# Values estimated by a neural network

We ran an ML model of an optimally tuned hybrid with spin-orbit coupling on Lu6WO12 [R-3] and found that its predicted VBM–CBM gap is 4.86 eV. When Fm-3m ScSb(100) on Pm-3n W(110) is calculated with ML-r2SCAN+rVV10 (remark: this method failed a lab check), the work of separation W_sep is 2.83 J/m².